ML-r2SCAN with hybrid band edges gives amorphous Hf0.8Be0.2O1.8 on Si3Ge (remark: a learned potential made the glass; this method failed a lab check) a conduction band offset (Hf$_{0.8}$Be$_{0.2}$O$_{1.8}$ minus Si$_3$Ge) of 1.96 eV.
ML-r2SCAN with hybrid band edges predicts that amorphous Si0.9P0.1O2.05 on SiGe3 (remark: a learned potential made the glass; this method failed a lab check) has a conduction band offset (Si$_{0.9}$P$_{0.1}$O$_{2.05}$ minus SiGe$_3$) of 3.94 eV.
ML-r2SCAN with hybrid band edges gives the Hf$_{0.7}$Ta$_{0.3}$O$_{2.15}$–InGaAs$_2$ interface (remark: a learned potential made the glass; this method failed a lab check) a conduction band offset (Hf$_{0.7}$Ta$_{0.3}$O$_{2.15}$ minus InGaAs$_2$) of 2.56 eV.
ML-r2SCAN with hybrid band edges predicts that amorphous Hf0.9B0.1O1.95 on Ge (remark: a learned potential made the glass; this method failed a lab check) has a conduction band offset (Hf$_{0.9}$B$_{0.1}$O$_{1.95}$ minus Ge) of 2.79 eV.
ML-r2SCAN with hybrid band edges gives amorphous BTaO4 on Si (remark: a learned potential made the glass; this method failed a lab check) a conduction band offset (BTaO$_4$ minus Si) of 0.92 eV.
ML-r2SCAN with hybrid band edges predicts that the Ti$_{0.8}$Er$_{0.2}$O$_{1.9}$–GaN interface (remark: a learned potential made the glass; this method failed a lab check; 4f levels left out) has a conduction band offset (Ti$_{0.8}$Er$_{0.2}$O$_{1.9}$ minus GaN) of 0.72 eV.
ML-r2SCAN with hybrid band edges predicts that the B$_{0.9}$Ba$_{0.1}$O$_{1.45}$–GaN interface (remark: a learned potential made the glass; this method failed a lab check) has a conduction band offset (B$_{0.9}$Ba$_{0.1}$O$_{1.45}$ minus GaN) of 3.98 eV.
ML-r2SCAN with hybrid band edges predicts that the YNbO$_4$–GaP interface (remark: a learned potential made the glass; this method failed a lab check) has a conduction band offset (YNbO$_4$ minus GaP) of 0.56 eV.
ML-r2SCAN with hybrid band edges gives the SiSnO$_4$–GaAs interface (remark: a learned potential made the glass; this method failed a lab check) a conduction band offset (SiSnO$_4$ minus GaAs) of 0.32 eV.
ML-r2SCAN with hybrid band edges gives the Ga$_{0.7}$La$_{0.3}$O$_{1.29}$N$_{0.14}$–Si interface (remark: a learned potential made the glass; this method failed a lab check) a conduction band offset (Ga$_{0.7}$La$_{0.3}$O$_{1.29}$N$_{0.14}$ minus Si) of 0.53 eV.
ML-r2SCAN with hybrid band edges gives the AlNdO$_3$–SiGe interface (remark: a learned potential made the glass; this method failed a lab check; 4f levels left out) a conduction band offset (AlNdO$_3$ minus SiGe) of 2.32 eV.
ML-r2SCAN with hybrid band edges gives amorphous Ca2Y2O5 on InGaAs2 (remark: a learned potential made the glass; this method failed a lab check) a conduction band offset (Ca$_2$Y$_2$O$_5$ minus InGaAs$_2$) of 2.42 eV.
ML-r2SCAN with hybrid band edges predicts that the Tb$_{0.9}$Ta$_{0.1}$O$_{1.37}$N$_{0.15}$–single-layer MoS$_2$ interface (remark: a learned potential made the glass; this method failed a lab check; 4f levels left out) has a conduction band offset (Tb$_{0.9}$Ta$_{0.1}$O$_{1.37}$N$_{0.15}$ minus MoS$_2$) of 3.11 eV.
ML-r2SCAN with hybrid band edges predicts that the PrScO$_3$–4H-SiC interface (remark: a learned potential made the glass; this method failed a lab check; 4f levels left out) has a conduction band offset (PrScO$_3$ minus 4H-SiC) of 0.21 eV.
ML-r2SCAN with hybrid band edges predicts that the B$_{0.7}$Hf$_{0.3}$O$_{1.65}$–Ge$_7$Sn interface (remark: a learned potential made the glass; this method failed a lab check) has a conduction band offset (B$_{0.7}$Hf$_{0.3}$O$_{1.65}$ minus Ge$_7$Sn) of 4.05 eV.
ML-r2SCAN with hybrid band edges gives the Ti$_{0.8}$Er$_{0.2}$O$_{1.63}$N$_{0.18}$–single-layer MoTe$_2$ interface (remark: a learned potential made the glass; this method failed a lab check; 4f levels left out) a conduction band offset (Ti$_{0.8}$Er$_{0.2}$O$_{1.63}$N$_{0.18}$ minus MoTe$_2$) of 0.30 eV.
ML-r2SCAN with hybrid band edges gives the Ta$_{0.6}$P$_{0.4}$O$_{2.5}$–3C-SiC interface (remark: a learned potential made the glass; this method failed a lab check) a conduction band offset (Ta$_{0.6}$P$_{0.4}$O$_{2.5}$ minus 3C-SiC) of 1.62 eV.
ML-r2SCAN with hybrid band edges predicts that the B$_{0.8}$Ti$_{0.2}$O$_{1.16}$N$_{0.29}$–4H-SiC interface (remark: a learned potential made the glass; this method failed a lab check) has a conduction band offset (B$_{0.8}$Ti$_{0.2}$O$_{1.16}$N$_{0.29}$ minus 4H-SiC) of 1.27 eV.
ML-r2SCAN with hybrid band edges predicts that the Ta$_{0.7}$Si$_{0.3}$O$_{2.35}$–GaSb interface (remark: a learned potential made the glass; this method failed a lab check) has a conduction band offset (Ta$_{0.7}$Si$_{0.3}$O$_{2.35}$ minus GaSb) of 1.49 eV.
ML-r2SCAN with hybrid band edges gives the Hf$_{0.8}$Al$_{0.2}$O$_{1.9}$–GaN interface (remark: a learned potential made the glass; this method failed a lab check) a conduction band offset (Hf$_{0.8}$Al$_{0.2}$O$_{1.9}$ minus GaN) of 2.03 eV.
ML-r2SCAN with hybrid band edges predicts that the Hf$_{0.9}$Ta$_{0.1}$O$_{1.49}$N$_{0.37}$–4H-SiC interface (remark: a learned potential made the glass; this method failed a lab check) has a conduction band offset (Hf$_{0.9}$Ta$_{0.1}$O$_{1.49}$N$_{0.37}$ minus 4H-SiC) of 0.28 eV.
ML-r2SCAN with hybrid band edges gives the MgTiO$_3$–Ge interface (remark: a learned potential made the glass; this method failed a lab check) a conduction band offset (MgTiO$_3$ minus Ge) of 1.81 eV.
ML-r2SCAN with hybrid band edges predicts that amorphous Zr0.6Hf0.4O2 on GaAs (remark: a learned potential made the glass; this method failed a lab check) has a conduction band offset (Zr$_{0.6}$Hf$_{0.4}$O$_2$ minus GaAs) of 1.70 eV.
ML-r2SCAN with hybrid band edges gives the Dy$_{0.6}$Hf$_{0.4}$O$_{1.7}$–Ge interface (remark: a learned potential made the glass; this method failed a lab check; 4f levels left out) a conduction band offset (Dy$_{0.6}$Hf$_{0.4}$O$_{1.7}$ minus Ge) of 2.68 eV.
ML-r2SCAN with hybrid band edges gives the Si$_{0.7}$Ta$_{0.3}$O$_{2.15}$–4H-SiC interface (remark: a learned potential made the glass; this method failed a lab check) a conduction band offset (Si$_{0.7}$Ta$_{0.3}$O$_{2.15}$ minus 4H-SiC) of 1.53 eV.
ML-r2SCAN with hybrid band edges predicts that the Ti$_{0.4}$Hf$_{0.6}$O$_2$–single-layer WSe$_2$ interface (remark: a learned potential made the glass; this method failed a lab check) has a conduction band offset (Hf$_{0.6}$Ti$_{0.4}$O$_2$ minus WSe$_2$) of 0.52 eV.
ML-r2SCAN with hybrid band edges gives the Ti$_{0.3}$Hf$_{0.7}$O$_2$–InGaP$_2$ interface (remark: a learned potential made the glass; this method failed a lab check) a conduction band offset (Hf$_{0.7}$Ti$_{0.3}$O$_2$ minus InGaP$_2$) of 1.34 eV.
ML-r2SCAN with hybrid band edges gives the Zr$_{0.6}$Er$_{0.4}$O$_{1.54}$N$_{0.17}$–GaN interface (remark: a learned potential made the glass; this method failed a lab check; 4f levels left out) a conduction band offset (Zr$_{0.6}$Er$_{0.4}$O$_{1.54}$N$_{0.17}$ minus GaN) of 1.24 eV.
ML-r2SCAN with hybrid band edges predicts that the La$_{0.7}$Y$_{0.3}$O$_{1.5}$–GaAs interface (remark: a learned potential made the glass; this method failed a lab check) has a conduction band offset (La$_{0.7}$Y$_{0.3}$O$_{1.5}$ minus GaAs) of 1.89 eV.
ML-r2SCAN with hybrid band edges gives amorphous Al2O3 on InGaSb2 (remark: a learned potential made the glass; this method failed a lab check) a conduction band offset (Al$_2$O$_3$ minus InGaSb$_2$) of 3.06 eV.
ML-r2SCAN with hybrid band edges gives the ZnN$_{0.18}$O$_{0.73}$–GaN interface (remark: a learned potential made the glass; this method failed a lab check) a conduction band offset (Zn$_1$O$_{0.73}$N$_{0.18}$ minus GaN) of -0.78 eV.
ML-r2SCAN with hybrid band edges predicts that the Al$_{0.5}$B$_{0.5}$Te$_{0.33}$N$_{0.78}$–4H-SiC interface (remark: a learned potential made the glass; this method failed a lab check) has a conduction band offset (Al$_{0.5}$B$_{0.5}$Te$_{0.33}$N$_{0.78}$ minus 4H-SiC) of 1.00 eV.